Estimates, from a fitted model

# ML-estimated photoemission threshold [eV]; ML-estimated formation enthalpy [eV/atom]; ML-estimated microhardness [gigapascals]; ML-estimated average atomic volume [Å³]
BaFeSeF | 4.40 -2.24 2.7 20.9
OH6NPbCl3 | 7.18 -0.83 0.72 14.00
K0.25Ag0.75Cl | 6.99 -1.03 0.19 24.4
Rb2CrBr2I3 | 6.03 -1.27 0.8 37.5
ordered Rb2InI4.5Cl0.5 | 6.32 -1.21 0.59 43.0
Zn0.76Sn1.24Sb2 | 4.76 -0.09 2.5 30.5
RbGdTe3.2S0.8 | 4.11 -1.20 1.6 33.2
CsPrO2 | 2.76 -2.83 4.0 20.4
Li1.35Cu0.65SnS3 | 5.77 -0.84 2.3 21.0
ZrS1.8O0.2 | 7.03 -1.93 3.8 21.4
K2RbGa2SbP2 | 2.84 -0.51 2.2 29.8
SiS1.7O0.3 | 7.25 -1.14 3.3 22.8
SnH5C0.25S0.75I3N2 | 5.66 -0.38 0.9 20.9
SrTi0.94Nb0.06O3 | 6.90 -3.45 9 11.90
Ca0.9Sr0.1I2 | 7.36 -1.85 0.63 41.2
HNiCl | 6.98 -0.55 2.0 13.75
Fm-3m AsK2Rb | 2.09 -0.47 0.63 34.5
Ca3MgPtO6 | 5.44 -2.60 8 12.09
ordered Sr0.5Ca0.5InSiN3 | 4.90 -0.98 10 13.55
Si0.94Pb0.06 | 5.00 0.03 7.9 20.9
Sn3Ge2Bi14Se26 | 5.74 -0.35 1.0 27.6
I2O | 6.24 -0.15 1.4 28.6
MnI | 5.61 -0.51 1.1 29.2
Hg2P2Sr | 4.78 -0.52 2.1 23.8